Neural-network predictions for real and hypothetical materials (not first-principles results):

glassy Ge$_{41}$Si$_{16}$Te$_{43}$ was studied in ML-r2SCAN+D3 (remark: a learned potential made the glass), where its E$_{form}$ equals 0.1 eV atom⁻¹.
Within ML-r2SCAN, the ZrSc$_{17}$SeN$_{3}$O$_{25}$(010) surface [P2$_{1}$/c, no. 14] is found to have a surface energy per unit area of 1.0 J m-2.
Within ML-r2SCAN+rVV10, glassy Si$_{0.59}$Al$_{0.25}$Y$_{0.12}$B$_{0.04}$O$_{0.788}$N$_{0.671}$ (remark: a learned potential made the glass) is found to have a gravimetric density of 3.2 g/cc.
Within ML-r2SCAN with HSE06's shift, glassy (MgO)$_{0.758}$(P$_{2}$O$_{5}$)$_{0.124}$(Al$_{2}$O$_{3}$)$_{0.087}$(Y$_{2}$O$_{3}$)$_{0.031}$ (remark: a learned potential made the glass; this method failed a lab check) is found to have an estimated Tauc gap of 5.6 eV.
the InTaO$_{4}$(010)–Rh(001) interface was studied in ML-r2SCAN+rVV10 (remark: this method failed a lab check), where its separation work equals 1.7 J m-2.
ordered Ba$_{1.5}$Ca$_{0.5}$Sn [Ibam, no. 72] was studied in ML-r2SCAN, where its shear modulus of elasticity equals 12 GPa.
Within ML-r2SCAN+rVV10, F-43m AlAs(110) on Pca21 ZrO2(110) (remark: this method failed a lab check) is found to have an ideal work of separation (W$_{sep}$) of 1.4 J m-2.
Zr2MnCo4BeSb2 [P3m1] was studied in ML-r2SCAN, where its bulk modulus K equals 144 GPa.